Within ML-r²SCAN+rVV10, rhombohedral GeSnO₃ (R-3, rhombohedral) (temp. 300 K) is found to have a heat-capacity-weighted anharmonic linewidth (% of frequency) of 1.2.
orthorhombic Rh₇YO₁₂ (I2₁2₁2₁, orthorhombic) (temp. 300 K) was studied in ML-r²SCAN, where its heat-capacity-weighted anharmonic linewidth (% of frequency) equals 0.8.
Within ML-r²SCAN, Sn2TeO6 (R3m) (at 300 K) is found to have a heat-capacity-weighted anharmonic linewidth (% of frequency) of 2.0.
Within ML-r²SCAN, monoclinic Ba₃CrO₆ (P2₁/c, monoclinic) (temp. 300 K) is found to have a heat-capacity-weighted anharmonic linewidth (% of frequency) of 7.6.
tetragonal Y₇LuSi₂O₁₆ (I-4, tetragonal) (temp. 300 K) was studied in ML-r²SCAN, where its heat-capacity-weighted anharmonic linewidth (% of frequency) equals 2.6.
Within ML-r²SCAN+U, monoclinic MnAlO₃ (P2₁/c, monoclinic) (temp. 300 K) is found to have a heat-capacity-weighted anharmonic linewidth (% of frequency) of 1.7.
Within ML-r²SCAN, AuGaO2 (R3) (at 300 K) is found to have a heat-capacity-weighted anharmonic linewidth (% of frequency) of 1.6.
Within ML-r²SCAN+rVV10, orthorhombic Cs₆TeMo₃S₆O₇ (Pnnm, orthorhombic) (temp. 300 K) is found to have a heat-capacity-weighted anharmonic linewidth (% of frequency) of 4.7.
tetragonal Li₂BeSiO₄ (I-42m, tetragonal) (temp. 300 K) was studied in ML-r²SCAN+rVV10, where its heat-capacity-weighted anharmonic linewidth (% of frequency) equals 0.8.
Within ML-r²SCAN, SrTi6O13 (P-1) (at 300 K) is found to have a heat-capacity-weighted anharmonic linewidth (% of frequency) of 4.0.
Within ML-r²SCAN, cubic LaMnSb (F-43m, cubic) (temp. 300 K) is found to have a heat-capacity-weighted anharmonic linewidth (% of frequency) of 2.0.
Within ML-r²SCAN, CaGa2O4 (I41/a) (at 300 K) is found to have a heat-capacity-weighted anharmonic linewidth (% of frequency) of 2.1.
orthorhombic Li₃CoH₄ (Cmcm, orthorhombic) (temp. 300 K) was studied in ML-r²SCAN, where its heat-capacity-weighted anharmonic linewidth (% of frequency) equals 5.3.
monoclinic RbAlS₂ (C2/c, monoclinic) (temp. 300 K) was studied in ML-r²SCAN+rVV10, where its heat-capacity-weighted anharmonic linewidth (% of frequency) equals 3.3.
Within ML-r²SCAN, tetragonal NaCu₁₅P₁₆N₃₂ (I-4, tetragonal) (temp. 300 K) is found to have a heat-capacity-weighted anharmonic linewidth (% of frequency) of 2.5.
Within ML-r²SCAN, monoclinic SrSc₂Si₃O₁₀ (P2₁/m, monoclinic) (temp. 300 K) is found to have a heat-capacity-weighted anharmonic linewidth (% of frequency) of 1.4.
monoclinic Na₂KBP₂ (C2/m, monoclinic) (temp. 300 K) was studied in ML-r²SCAN+rVV10, where its heat-capacity-weighted anharmonic linewidth (% of frequency) equals 6.3.
Within ML-r²SCAN+U+rVV10, orthorhombic FeRhBr₆ (Pnnm, orthorhombic) (temp. 300 K) is found to have a heat-capacity-weighted anharmonic linewidth (% of frequency) of 1.6.
Within ML-r²SCAN+rVV10, monoclinic AlIn₇Ge₄Se₈ (Cc, monoclinic) (temp. 300 K) is found to have a heat-capacity-weighted anharmonic linewidth (% of frequency) of 2.0.
Within ML-r²SCAN+U+rVV10, CuOsCl6 (C2/m) (at 300 K) is found to have a heat-capacity-weighted anharmonic linewidth (% of frequency) of 3.1.
Within ML-r²SCAN, tetragonal Zr₂Pd₂InSb (I-42d, tetragonal) (temp. 300 K) is found to have a heat-capacity-weighted anharmonic linewidth (% of frequency) of 0.5.
Within ML-r²SCAN, orthorhombic HgZnO₂ (Pnma, orthorhombic) (temp. 300 K) is found to have a heat-capacity-weighted anharmonic linewidth (% of frequency) of 3.1.
orthorhombic Cu(OH)F (P2₁2₁2₁, orthorhombic) (temp. 300 K) was studied in ML-r²SCAN, where its heat-capacity-weighted anharmonic linewidth (% of frequency) equals 2.9.
Within ML-r²SCAN, orthorhombic HfSi₂O₆ (Pmn2₁, orthorhombic) (temp. 300 K) is found to have a heat-capacity-weighted anharmonic linewidth (% of frequency) of 1.6.
Within ML-r²SCAN+rVV10, monoclinic Mg₆SeS₅ (C2/m, monoclinic) (temp. 300 K) is found to have a heat-capacity-weighted anharmonic linewidth (% of frequency) of 2.2.
rhombohedral Rb₂Sn(SH)₆ (R-3, rhombohedral) (temp. 300 K) was studied in ML-r²SCAN, where its heat-capacity-weighted anharmonic linewidth (% of frequency) equals 7.2.
monoclinic La₄GdYSc₂Se₁₂ (P2₁/c, monoclinic) (temp. 300 K) was studied in ML-r²SCAN, where its heat-capacity-weighted anharmonic linewidth (% of frequency) equals 2.5.
rhombohedral IrS₆Br₃ (R-3c, rhombohedral) (temp. 300 K) was studied in ML-r²SCAN+rVV10, where its heat-capacity-weighted anharmonic linewidth (% of frequency) equals 1.6.
hexagonal Na₃Sm₉In₂Si₅Se₆O₂₁ (P6₃, hexagonal) (temp. 300 K) was studied in ML-r²SCAN, where its heat-capacity-weighted anharmonic linewidth (% of frequency) equals 3.0.
Within ML-r²SCAN, Ba2YSbO6 (C2/m) (at 300 K) is found to have a heat-capacity-weighted anharmonic linewidth (% of frequency) of 3.2.
tetragonal BaIn₂Al₄Se₈ (P422, tetragonal) (temp. 300 K) was studied in ML-r²SCAN+rVV10, where its heat-capacity-weighted anharmonic linewidth (% of frequency) equals 4.6.
triclinic Y₆BrO₈F (P1, triclinic) (temp. 300 K) was studied in ML-r²SCAN, where its heat-capacity-weighted anharmonic linewidth (% of frequency) equals 2.2.